Calculated results with some random noise added

1. InP, defect pair of O replacing P and a P antisite on the In site (O(P)–P(In)): approximate HSE06 hybrid DFT pairing energy (O(P)^+ + P(In)^0 → (O(P)-P(In))^+, positive if bound) 1.96 eV
2. HfO2 (Pca21), Sr on Hf's site next to a vacancy of O: approximate HSE06 hybrid DFT pairing energy (neutral pair from neutral constituents, positive if bound) 7.45 eV
3. beta-Ga2O3 (C2/m), Fe on Ga's site next to Hf on Ga's site: approximate HSE06 hybrid DFT pairing energy (neutral pair from neutral constituents, positive if bound) 1.04 eV
4. θ-Al2O3 (C2/m), Si on Al's site next to a vacancy of O: approximate HSE06 hybrid DFT pairing energy (Si(Al)^+ + V(O)^0 → (Si(Al)-V(O))^+, positive if bound) 0.61 eV